Estimates, from a fitted model

# ML-estimated elastic constant C13 [GPa]; ML-estimated volume per atom [Å³ per atom]; ML-estimated rigidity modulus [GPa]; ML-estimated T_m [K]; ML-estimated bulk modulus [GPa]
GaN₀.₉₈O₀.₀₂, 103, 11.45, 116, 2366, 202
InIO₄ (I-4, tetragonal), 26.0, 15.30, 17.8, 934, 34.7
ZnGa₂FeS₅, 37.9, 20.2, 26.3, 1390, 54
In₃.₈₉C₂.₇₉N₀.₂₁, 53, 17.16, 50, 1080, 94
TiGeO₄, 158, 10.06, 97, 1575, 215
Si₂Ir, 172, 15.04, 48.5, 1769, 203
SrAl2Ni2, 51, 18.94, 35.3, 1257, 68
vanadium digermanide, 58, 14.89, 107, 1442, 135